crystal & space group & functional & result \\
\hline
Ti3PoTeSe4S3 & Cmcm & ML-r2SCAN+rVV10 & ΔH$_f$ -1.02 eV/atom \\
Ni4Ag3AuO16 & P-1 & ML-HSE06 & estimated electronic band gap 0.80 eV \\